These calculated values have been blurred a little, so none is exact.

The metastable triple donor level (2+/3+) above E_v that approximate HSE assigns to O on P's site next to P on In's site in zinc-blende InP (F-43m) is about 0.66 eV.
Within approximate r²SCAN, the metastable double acceptor level (2-/-) above E_v for Zn on Ga's site next to a vacancy of In in InGaZnO4 (P2/m, an ordered alloy) (remark: the host may rearrange around Zn_Ga–v_In(-1); Zn_Ga–v_In can rearrange into a lower defect) comes to about 0.46 eV.
[approximate HSE] The metastable transition level (4-/3-) above E_v for a Ca_Al-Si_Al pair in alpha-aluminum(III) oxide (remark: some electrons of Ca_Al–Si_Al(-4) may be the host's own; the host may rearrange around Ca_Al–Si_Al(-4)) is 7.95 eV.
For the metastable double acceptor level (2-/-) above E_v for Ca on Zr's site next to Ti on Zr's site in monoclinic ZrO2 (P21/c), the approximate r²SCAN value is about 0.5 eV.
Approximate HSE | a Sn_In-V_O pair in bixbyite diindium trioxide | metastable double donor level (+/2+) above E_v | 2.07 eV
As for a Lu_Hf-Sc_Hf pair in monoclinic hafnium(IV) oxide, the metastable double acceptor level (2-/-) above E_v with approximate r²SCAN comes out at about 0.4 eV.
For reference, the approximate r²SCAN metastable triple acceptor level (3-/2-) above E_v for a Ge_Zr-V_Zr pair in baddeleyite (zirconium(IV) oxide) (remark: the host may rearrange around Ge_Zr–v_Zr(-2)) is about 2.06 eV.
With exchange and correlation described by approximate r²SCAN, the metastable transition level (4-/3-) above E_v for S on O's site next to a vacancy of Hf in monoclinic HfO2 (P21/c) (remark: S_O–v_Hf can rearrange into a lower defect) is 2.5 eV.
This section concerns a Li_Ga-P_N pair in wurtzite gallium mononitride (P6_3mc) (remark: Li_Ga–P_N can rearrange into a lower defect), whose metastable acceptor level (-/0) above E_v in approximate r²SCAN is about 0.54 eV.
With the approximate r²SCAN functional, the metastable acceptor level (-/0) above E_v for the point defect Ba_Hf in monoclinic hafnium(IV) oxide (P2_1/c) (remark: the host may rearrange around Ba_Hf(0)) works out to about 0.7 eV.
Result for Ca on Zr's site next to Ti on Zr's site in monoclinic ZrO2 (P21/c), approximate HSE level, metastable double acceptor level (2-/-) above E_v: about 1.33 eV.
Property: metastable transition level (4-/3-) above E_v; system: a Si_Hf-V_Hf pair in hafnium(IV) silicate (I4_1/amd) (remark: Si_Hf–v_Hf(-4) may not be converged); approximate r²SCAN value: about 0.73 eV.
Modelling a C_N-V_Ga pair in wurtzite gallium mononitride (P6_3mc) (remark: C_N–v_Ga(0) can rearrange into a lower defect; C_N–v_Ga can rearrange into a lower defect) with approximate HSE, one finds that the metastable acceptor level (-/0) above E_v is 2.1 eV.
Applied to a S_O-Sn_Hf pair in monoclinic hafnium(IV) oxide (P2_1/c) (remark: a level of S_O–Sn_Hf may be missing), approximate HSE gives the metastable donor level (0/+) above E_v as 1.19 eV.
